# Machine-learning estimates for materials that may not exist (not calculations)

At the ML-r²SCAN level, Sb7Te [Cmcm] shows a formation energy of 0.08 eV/atom.